{"formula": "Na3AlP2", "sg": "Ibam", "xc": "ML-DD-RSH-CAM with spin-orbit coupling", "estimated band gap [eV]": 2.53}
{"formula": "Cd2KCsP2", "sg": "P-3m1", "xc": "ML-HSE06", "estimated band gap [eV]": 1.06}
{"formula": "PbSi4O10", "sg": "Pnnm", "xc": "ML-r2SCAN+rVV10", "estimated band gap [eV]": 2.50}
{"formula": "Zr2Ag/3C-SiC(110)", "xc": "ML-r2SCAN with HSE06 band edges", "remark": "this method failed a lab check", "electron barrier [eV]": 0.43}